Machine-learning estimates, not calculations

Within estimated HSE06, a nearest-neighbor pair of a V_O vacancy and Sn at an Al site in α-Al2O3 (space group R-3c) is found to have an energy gain upon Sn_Al(-1) + v_O(0) → Sn_Al–v_O(-1) of 1.88 eV. Sn occupying one Hf site with N at a site normally held by O as its nearest neighbour in baddeleyite-type HfO2 was studied in ML-predicted HSE06, where its energy lowering upon pairing, N_O(+5) + Sn_Hf(0) → N_O–Sn_Hf(+5) equals 0.4 eV. Substitutional Na on the In site as a nearest neighbour of a vacant O site in cubic In2O3 was studied in ML-predicted HSE06, where its pair binding energy for a Fermi level at the conduction band's bottom equals 1.98 eV. Within ML-HSE06, the first-neighbour pair formed by Al substituting for Si and Al occupying one Si site in 3C-SiC is found to have an energy gain upon Al_Si(-1) + Al_Si(-1) → Al_Si–Al_Si(-2) of -0.52 eV. The nearest-neighbour pair of one Hf atom in place of a host Zr atom and In substituting for Zr in monoclinic ZrO2 was studied in surrogate HSE06, where its complex binding energy for total charge -1 equals 0.01 eV. Within ML-HSE06, the Al_Si-Pd_Si complex in c-Si is found to have a complex binding energy with E_F at the valence band's top of 1.25 eV. Within ML-HSE06, K on the Ga site paired with a Sn atom occupying a Ga site in hexagonal GaN is found to have a binding energy of the neutral pair of 2.67 eV. The nearest-neighbour configuration of Zn at a site normally held by B and a single O atom replacing N in h-BN (space group P63/mmc) was studied in ML-predicted HSE06, where its E_B (neutral) equals 6.09 eV. Within ML-HSE06, Br on N's site next to Ge on Al's site in wurtzite AlN is found to have an equilibrium binding energy at the conduction band's bottom of 1.33 eV. Within ML-predicted HSE06, a single Ni atom replacing Zn and the Cu_Zn substitutional defect on neighbouring sites in wurtzite ZnO is found to have a binding energy associated with Cu_Zn(0) + Ni_Zn(0) → Cu_Zn–Ni_Zn(0) of 0.11 eV. The 1NN complex of one S atom in place of a host C atom with an extra Cr atom between lattice sites in diamond was studied in ML-predicted HSE06, where its binding energy (positive if they attract) (S_C(-1) + Cr_i(-1) → S_C–Cr_i(-2)) equals 3.27 eV. Within ML-predicted HSE06, a nearest-neighbor pair of interstitial K and N replacing an O atom in β-Ga2O3 is found to have a complex binding energy, N_O(+1) + K_i(+1) → N_O–K_i(+2) of -0.21 eV. Within ML-HSE06, As on Si's site next to interstitial Be in α-quartz SiO2 (space group P3221) is found to have a binding energy (attraction positive) for As_Si(+1) + Be_i(+2) → As_Si–Be_i(+3) of -2.18 eV.